Estimates, from a fitted model

# ML-estimated linear thermal expansion coefficient [10⁻⁶/K]; ML-estimated Young's modulus [GPa]
Lu1.98Yb0.02O3, 7.8 200
TmTe13, 19.1 40
Nd1.92Er0.08O3 (Ia-3), 8.7 140
Na2F, 44.2 28
Ti1.26Cr1.74 (Fd-3m), 8.1 170
Yb2Ge2S7, 9.6 60
potassium thiogallate (KGaS2), 19.8 37
FeMoN2 (P63/mmc), 7.5 380